Throughout this document, values are a machine-learned model's estimates of what the named functional would produce, not calculations or measurements. Some random noise has been added.

Within ML-r2SCAN, the relaxed work of separation (cost per unit area of detaching the film, with the impurity on the more favourable face) for Ni(001) bonded to YF3(111) with 0.67 ML of oxygen in between (remark: not checked against measurements) comes to 0.6 J m-2.
For Hf-terminated SrHfO3(101) coated with Mg(0001), with 6.8 nitrogen atoms per square nanometre at the boundary (remark: not checked against measurements), we find the ML-r2SCAN work of separation (relaxed separated slabs minus the joined interface, per unit area, with the impurity on its preferred side) to be about 1.54 J m-2.
Next is a B–B defect pair (B_Ti–B_i) in tetragonal SrTiO3, where ML-HSE06 puts the Eb for neutral defects (positive = bound) at 5.10 eV.
ML-r2SCAN predicts the interfacial work of separation (both surfaces relaxed, impurity retained by the one that binds it more strongly) for VB(101) covered first with titanium at a dose of 1.3e15 cm^-2 and then with La(111) (remark: not checked against measurements) to be 2.20 J m-2.
Next is interstitial Na next to interstitial Ti in ZrSiO4 (I41/amd), where ML-HSE06 puts the binding energy (positive if they attract) (between neutral defects) at 0.38 eV.
Entry for the Pb(001)/LaB6(111) boundary decorated with an amount of fluorine equivalent to 1.25 ML (remark: this method has passed no lab check, and failed one on pairs that react): ML-r²SCAN+rVV10 relaxed work of separation (cost per unit area of detaching the film, with the impurity on the more favourable face) = 0.6 J m-2.
For the pairing energy (positive means attraction) for neutral pair from neutral constituents of a silver–copper defect pair (Ag_Ga–Cu_Ga) in beta-Ga₂O₃ (C2/m, No. 12), ML-HSE06 yields 0.68 eV.
With ML-r2SCAN, the bulk-to-interface transfer energy (dopant energy at the best interface site minus that in the semiconductor) for a single copper interstitial located at the SiGe(110)/Ti5Ge3 (Mn5Si3 type) boundary (remark: an idealized interface) is about -1.3 eV.
When the Bi–vacancy complex (Bi_Ga–V_Ga) in CuAu-type As2GaIn (chemically ordered alloy) is treated with ML-HSE06, the binding energy (positive if they attract) (between neutral defects) is about 2.23 eV.
System: interstitial copper at the interface between NbB and Si(111) (remark: an idealized interface); functional: ML-r2SCAN; dopant segregation energy (best interface site relative to the semiconductor interior, negative if the interface is preferred): -1.8 eV.
Result for a palladium–selenium defect pair (PdZn–SeO) in wurtzite zinc oxide (P6_3mc), ML-HSE06 level, Eb for neutral defects (energy cost of separating the pair): 0.4 eV.
Going by ML-r2SCAN, the segregation energy (minimum dopant energy over interface sites minus its energy within the semiconductor) for an interstitial fluorine atom placed at the Nb3Sn (relaxed from COD 1523423)-on-Si(001) interface (remark: an idealized interface) should be -1.39 eV.
ML-HSE06 puts the complex binding energy (neutral defects, isolated defects minus complex) for the Pdᵢ–F_O complex in beta-Ga₂O₃ (C2/m) at 0.1 eV.
ML-HSE06 binding energy (positive if they attract) (between neutral defects) for the As_La–Cr_i center in rhombohedral LaAlO3 (R-3c, #167): 3.72 eV.
[ML-HSE06] The binding energy (positive if they attract) (between neutral defects) for a defect pair of vanadium at the zinc position and phosphorus at the sulfur position in zinc-blende ZnS (F-43m, No. 216) is 3.3 eV.
At the ML-r2SCAN level, the segregation energy (energy change on moving the dopant from inside the semiconductor to its most stable interface site) for interstitial palladium sitting between the NbSi2 (CrSi2 type) film and the SiGe(110) surface (remark: an idealized interface) is about -1.7 eV.
For the incremental interstitial binding energy for Ge (germanium) containing the fluorine interstitial attached to the dopant-decorated vacancy AlV (remark: all defects neutral), the ML-HSE06 value is 1.9 eV.
Question: For the B_Ce-Ruᵢ complex in ceria (CeO₂) (Fm-3m), what is the binding energy of the complex (positive if bound) for neutral defects in ML-HSE06? Answer: about 2.7 eV.
